an antimony(0001)/Sr-terminated orthorhombic perovskite-type strontium hafnate (010) stack was studied in ML-r2SCAN+rVV10 with HSE06 band edges, where its barrier height ΦBn equals 3.81 eV.
Within ML-r2SCAN+rVV10 with HSE06 band edges, a copper(001)/Ca-terminated orthorhombic perovskite-type calcium titanate (010) stack is found to have a barrier height ΦBn of 0.96 eV.
a gallium(010)/hafnium oxide (111) (baddeleyite type) stack was studied in ML-r2SCAN+rVV10 with HSE06 band edges, where its barrier height ΦBn equals 1.72 eV.
Within ML-r2SCAN+rVV10 with HSE06 band edges, a CuAu(101)/B-type pentoxide-type tantalum pentoxide (111) stack is found to have a barrier height ΦBn of 1.25 eV.
Within ML-r2SCAN+rVV10 with HSE06 band edges, Pd(111) on MgF2(101) (rutile structure) is found to have a barrier height ΦBn of 3.94 eV.
Within ML-r2SCAN+rVV10 with HSE06 band edges, a cobalt aluminide (110)/Zr-terminated orthorhombic perovskite-type strontium zirconate (010) stack is found to have a barrier height ΦBn of 1.98 eV.
Within ML-r2SCAN+rVV10 with HSE06 band edges, NiAl(110) on V2O5(001) (shcherbinaite structure) is found to have a barrier height ΦBn of 0.38 eV.
Within ML-r2SCAN+rVV10 with HSE06 band edges, a tantalum(110)/scheelite-type calcium tungstate (001) stack is found to have a barrier height ΦBn of 1.18 eV.
a platinum(001)/β-NaFeO2-type magnesium silicon nitride (100) stack was studied in ML-r2SCAN+rVV10 with HSE06 band edges, where its barrier height ΦBn equals 3.65 eV.
Within ML-r2SCAN+rVV10 with HSE06 band edges, an iridium(111)/thortveitite-type yttrium disilicate (111) stack is found to have a barrier height ΦBn of 3.03 eV.
a Cu3Au(111)/alumina(100) (β-gallia type) stack was studied in ML-r2SCAN+rVV10 with HSE06 band edges, where its barrier height ΦBn equals 3.03 eV.
Os(0001) on SrO(001) (rock salt structure) was studied in ML-r2SCAN+rVV10 with HSE06 band edges, where its barrier height ΦBn equals 2.77 eV.